Zr5Sn5O14 (space group No. 1), (-112) slab; ML-r²SCAN+U; predicted Eg(surface) 1.24 eV
Mo2GaC (0001)/K3P (10-10) stack; ML-r²SCAN+rVV10; shortest nearest-neighbour distance across the interface 2.56 Å
MgTiO3 (0001)/hexagonal MoTe2 (0001) stack, coincidence cell 2; ML-r²SCAN+rVV10; shortest nearest-neighbour distance across the interface 3.00 Å
KCaIBr2 (space group No. 63); ML-r²SCAN+rVV10; mdh* 2.62 mₑ